ML-DFT (r2SCAN) gives ScMoN₂ (C2/m, no. 12) a shear modulus μ of 176 GPa.
ML-r²SCAN+rVV10 predicts that a C₁₃H₁₁ClO₄(001) slab (P-1, no. 2) has an ionization energy of 5.44 eV.
ML-r²SCAN+rVV10 gives Si₀.₈₇P₀.₁₃O₂.₀₆ glass (remark: a learned potential made the glass) an E_form of -2.86 eV/atom.
ML-r²SCAN+rVV10 gives the nickel(111)–anti-CdI2-type tantalum hemicarbide (01−11) interface (remark: this method failed a lab check) a reversible work per unit area to separate the interface into two free surfaces of 4.34 J/m².
ML-r²SCAN+U predicts that Ga₂Mn₂O₇ (Fd-3m, no. 227) has an incompressibility of 238 GPa.
ML-hybrid DFT (HSE06) gives Gd₅Nb₂O₁₂ (C2/m, no. 12) an ε_∞ of 4.48.
ML-DFT (r2SCAN) predicts that a KBF₄(211) slab (I-43m, no. 217) (from the bulk band edges) has an ionization energy of 9.76 eV.
an ML model of a learned potential predicts that Al₀.₁₆Ge₀.₃₈Te₀.₁₁Se₀.₃₅ glass has a ρ of 4.52 g cm⁻³.